Estimated by a model fitted to DFT

crystal & theory & remark & separation work [J m⁻²] \\
\hline
C2/m CuAl(001) on Fd-3m ZnFe2O4(100) & estimated r2SCAN+rVV10 & this method failed a lab check: work of separation & 2.54 \\
tetragonal CuInS$_{2}$(101) on top of monoclinic LaVO$_{4}$(011) & estimated r2SCAN+rVV10 & - & 0.64 \\